Rough figures, taken from calculations and perturbed at random

When Ga on Al's site next to a vacancy of Al in wurtzite AlN (P63mc) is calculated with approximate HSE06 (remark: Ga_Al–v_Al can rearrange into a lower defect), the charge transition level (-2/-3) below the conduction band minimum is 2.67 eV. When the Fe-on-Ga substitution immediately neighbouring Mg occupying one Ga site in wurtzite GaN is calculated with approximate HSE06, the 0/-1 transition level relative to the CBM (downward) is 3.09 eV.